Machine-learning estimates, not calculations

We ran ML-r²SCAN on V$_{Zn}$-mediated Ge$_{Zn}$ diffusion in hexagonal ZnO (P6$_{3}$mc, #186) (wurtzite, net charge 0) and found that its migration barrier is 1.7 eV.
When In on the C site complexed with antisite C on the Si sublattice (In$_{C}$–C$_{Si}$) in 4H-SiC (P6$_{3}$mc, #186) is calculated with ML-HSE (remark: shallow levels aren't counted), the (0/-1) level relative to the valence band maximum is 1.9 eV.
When Sr on the Hf site complexed with Cd on the Hf site (Sr$_{Hf}$–Cd$_{Hf}$) in hafnon (HfSiO$_{4}$) is calculated with ML-predicted HSE, the E$_{b}$ (Fermi level at the valence band maximum, energy released on pairing) is 0.19 eV.
When Y on the Hf site complexed with In on the Hf site (Y$_{Hf}$–In$_{Hf}$) in monoclinic HfO$_{2}$ is calculated with surrogate HSE, the E$_{b}$ (neutral pair from neutral constituents, energy released on pairing) is 1.06 eV.
When N in an interstitial position complexed with P on the O site (N$_{i}$–P$_{O}$) in α-Al$_{2}$O$_{3}$ (R$\bar{3}$c, #167) is calculated with estimated HSE, the E$_{b}$ (P$_{O}^{-1}$ + N$_{i}^{-1}$ -> (P$_{O}$–N$_{i}$)$^{-2}$, energy released on pairing) is -0.07 eV.
When diffusion of interstitial Ge in cubic ZnSe (F$\bar{4}$3m, #216) (zinc-blende, doubly positive) is calculated with estimated HSE, the migration barrier is 0.94 eV.
When K in an interstitial position complexed with a Ga-site vacancy (K$_{i}$–V$_{Ga}$) in wurtzite GaN (P6$_{3}$mc, #186) is calculated with ML-HSE (remark: shallow levels aren't counted), the (0/-1) level relative to the valence band maximum is 1.22 eV.
When Pd on Ge's site next to interstitial F in diamond-cubic Ge (Fd-3m) is calculated with ML-HSE, the E$_{b}$ (Pd$_{Ge}^{0}$ + F$_{i}^{+1}$ -> (Pd$_{Ge}$–F$_{i}$)$^{+1}$, energy released on pairing) is 0.55 eV.
When C on the O site complexed with B on the Hf site (C$_{O}$–B$_{Hf}$) in monoclinic HfZrO$_{4}$ (Pc, #7) (ordered alloy) is calculated with ML-estimated HSE, the E$_{b}$ (B$_{Hf}^{-1}$ + C$_{O}^{+4}$ -> (B$_{Hf}$–C$_{O}$)$^{+3}$, energy released on pairing) is 4.14 eV.
We ran ML-predicted HSE on Ti on the W site complexed with Li on the W site (Ti$_{W}$–Li$_{W}$) in 2H-WS$_{2}$ (P6$_{3}$/mmc, #194) and found that its E$_{b}$ (neutral pair from neutral constituents, energy released on pairing) is 0.75 eV.
When Li in an interstitial position complexed with Ta on the La site (Li$_{i}$–Ta$_{La}$) in hexagonal La$_{2}$O$_{3}$ (P$\bar{3}$m1, #164) is calculated with ML-predicted HSE, the E$_{b}$ (Ta$_{La}^{-2}$ + Li$_{i}^{+1}$ -> (Ta$_{La}$–Li$_{i}$)$^{-1}$, energy released on pairing) is 0.79 eV.
We ran surrogate r²SCAN on diffusion of interstitial Sn in cubic MgO (Fm$\bar{3}$m, #225) (rock-salt, net charge 0) and found that its migration barrier is 0.53 eV.
When N in an interstitial position complexed with P on a lattice site (N$_{i}$–P$_{C}$) in cubic diamond (C) is calculated with estimated HSE, the E$_{b}$ (Fermi level at the valence band maximum, energy released on pairing) is -0.98 eV.
When diffusion of interstitial Fe in rhombohedral LiTaO$_{3}$ (R3c, #161) (rhombohedral, triply positive) is calculated with estimated HSE, the migration barrier is 2.27 eV.
We ran surrogate r²SCAN on Bi migration by the interstitial mechanism in BN (P63/mmc) (hexagonal, charge -1) and found that its migration barrier is 0.37 eV.
When S on Si's site next to interstitial Li in diamond cubic Si (Fd-3m) is calculated with surrogate HSE, the E$_{b}$ (S$_{Si}^{0}$ + Li$_{i}^{+1}$ + e⁻ -> (S$_{Si}$–Li$_{i}$)$^{0}$, energy released on pairing) is 0.78 eV.
When As on Ge's site next to P on Ge's site in rutile GeO2 (P42/mnm) is calculated with surrogate HSE, the E$_{b}$ (neutral pair from neutral constituents, energy released on pairing) is 1.1 eV.
We ran surrogate HSE on Mg on the B site complexed with antisite As on the B sublattice (Mg$_{B}$–As$_{B}$) in cubic BAs and found that its E$_{b}$ (As$_{B}^{+2}$ + Mg$_{B}^{-1}$ -> (As$_{B}$–Mg$_{B}$)$^{+1}$, energy released on pairing) is 0.86 eV.
We ran ML-HSE on Br migration by the interstitial mechanism in WSe2 (P63/mmc) (bulk 2H, charge -1) and found that its migration barrier is 1.27 eV.
When P on the Sn site complexed with Ga on the Sn site (P$_{Sn}$–Ga$_{Sn}$) in rutile SnO$_{2}$ (P4$_{2}$/mnm, #136) is calculated with ML-HSE, the E$_{b}$ (Ga$_{Sn}^{-1}$ + P$_{Sn}^{+1}$ -> (Ga$_{Sn}$–P$_{Sn}$)$^{0}$, energy released on pairing) is 0.58 eV.
We ran surrogate r²SCAN on B migration by the interstitial mechanism in Y2O3 (Ia-3) (bixbyite, charge -1) and found that its migration barrier is 1.75 eV.
When interstitial N complexed with Ta on the Al site (N$_{i}$–Ta$_{Al}$) in wurtzite AlN (P6$_{3}$mc, #186) is calculated with ML-estimated HSE, the E$_{b}$ (Ta$_{Al}^{-1}$ + N$_{i}^{-1}$ -> (Ta$_{Al}$–N$_{i}$)$^{-2}$, energy released on pairing) is 2.98 eV.
We ran ML-predicted HSE on Fe in an interstitial position complexed with Sc on the Si site (Fe$_{i}$–Sc$_{Si}$) in β-Si$_{3}$N$_{4}$ (P6$_{3}$/m, #176) (remark: shallow levels aren't counted) and found that its (+1/0) level relative to the valence band maximum is 1.37 eV.
When Al migration by the vacancy mechanism in ZrN (Fm-3m) (rock-salt, on N's site, paired with a vacancy of N) is calculated with ML-estimated r²SCAN, the migration barrier is 3.99 eV.
When V$_{O}$-mediated Si$_{O}$ diffusion in monoclinic Ga$_{2}$O$_{3}$ (C2/m, #12) (β-phase, doubly positive) is calculated with ML-predicted r²SCAN, the migration barrier is 2.43 eV.
We ran ML-predicted HSE on Si on the Al site complexed with Mg on the La site (Si$_{Al}$–Mg$_{La}$) in rhombohedral LaAlO$_{3}$ (R$\bar{3}$c, #167) and found that its E$_{b}$ (Mg$_{La}^{-1}$ + Si$_{Al}^{+1}$ -> (Mg$_{La}$–Si$_{Al}$)$^{0}$, energy released on pairing) is 0.23 eV.
We ran ML-estimated HSE on Na on the Sr site complexed with Ge on the Sr site (Na$_{Sr}$–Ge$_{Sr}$) in tetragonal SrTiO$_{3}$ (remark: shallow levels aren't counted) and found that its (+1/-1) level's depth below the conduction band minimum is 1.05 eV.
We ran ML-estimated HSE on C in an interstitial position complexed with Cd on the Ga site (C$_{i}$–Cd$_{Ga}$) in CuAu-type InGaAs$_{2}$ (ordered alloy) and found that its E$_{b}$ (Cd$_{Ga}^{-1}$ + C$_{i}^{0}$ -> (Cd$_{Ga}$–C$_{i}$)$^{-1}$, energy released on pairing) is 0.27 eV.
We ran ML-HSE on Sn on the Si site complexed with Ga on the Si site (Sn$_{Si}$–Ga$_{Si}$) in alpha-quartz SiO$_{2}$ and found that its E$_{b}$ (Fermi level in the middle of the gap, energy released on pairing) is -0.05 eV.
When B on Zn's site next to Si on Zn's site in sphalerite (ZnS) is calculated with ML-predicted HSE, the E$_{b}$ (Fermi level at the conduction band minimum, energy released on pairing) is 0.47 eV.
When diffusion of interstitial vanadium in cubic GaP (F$\bar{4}$3m, #216) (zinc-blende, singly positive) is calculated with surrogate r²SCAN, the migration barrier is 0.99 eV.
We ran ML-HSE on Cr in an interstitial position complexed with O on the Si site (Cr$_{i}$–O$_{Si}$) in zinc blende SiGe (F$\bar{4}$3m, #216) (ordered alloy) (remark: shallow levels aren't counted) and found that its (+1/0) level relative to the valence band maximum is 0.33 eV.